| Compound | Functional | Predicted band gap E$_g$ of In$_{0.5}$Al$_{0.5}$As [eV] |
|---|---|---|
| Sn$_{0.0625}$Ge$_{0.9375}$–Al$_{0.5}$In$_{0.5}$As heterointerface on a (001) GaP$_{0.25}$Sb$_{0.75}$ substrate | ML-HSE06 with spin–orbit coupling | 1.3 |